Bi4Zr3O12 (Aea2) by ML-hybrid DFT (HSE06) → below-gap reflectance 0.15
PtNaInS3 (P2_12_12_1) by ML-DFT (r2SCAN) → below-gap reflectance 0.20
InCs2Br6 (C2/m) by ML-hybrid DFT (HSE06) → below-gap reflectance 0.09
As4Ta2O11 (Pmm2) by ML-DFT (r2SCAN) → below-gap reflectance 0.11
Pa3SnRuPtO12 (P-42m) by ML-hybrid DFT (HSE06) → below-gap reflectance 0.17
HfC2N4 (Pbcn) by ML-DFT (r2SCAN) → below-gap reflectance 0.11
NiMgSi2O6 (R32) by ML-r2SCAN+U and HSE06 → below-gap reflectance 0.07
ScNH3I3 (P-1) by ML-r2SCAN and r2SCAN+rVV10 → below-gap reflectance 0.11
PO2F (Cc) by ML-hybrid DFT (HSE06) → below-gap reflectance 0.038
Nb2Sr6O11 (P1) by ML-hybrid DFT (HSE06) → below-gap reflectance 0.09
Ca4AcBiSb2O12 (P21/c) by ML-r2SCAN and HSE06 → below-gap reflectance 0.11
NdAsO3 (P2_1/m) by ML-DFT (r2SCAN) → below-gap reflectance 0.13
MgGeB2O6 (R-3) by ML-hybrid DFT (HSE06) → below-gap reflectance 0.07
VNiLiO4 (C2/c) by ML-r2SCAN+U and HSE06 → below-gap reflectance 0.12
HfGeCl6 (R3) by ML-hybrid DFT (HSE06) → below-gap reflectance 0.09
Li3SbO4 (P2/c) by ML-DFT (r2SCAN) → below-gap reflectance 0.08